Learned estimates of DFT results for possibly hypothetical materials (not calculations).

[an ML model of a dielectric-dependent hybrid + spin-orbit coupling] β-Ga0.75Al1.25O3/β-In0.5Al1.5O3 heterostructure on a (001) β-AlIn0.25Ga0.75O3 substrate (remark: this method failed a lab check): conduction band discontinuity ΔE_c (positive if higher in β-Al1.5In0.5O3) = -0.32 eV
[an ML model of a dielectric-dependent hybrid + spin-orbit coupling] β-Ga0.75Al1.25O3/β-Al0.5In0.25Ga1.25O3 heterostructure on a (−201) β-Al0.75Ga1.25O3 substrate (remark: this method failed a lab check): conduction band discontinuity ΔE_c (positive if higher in β-Al0.5In0.25Ga1.25O3) = -0.84 eV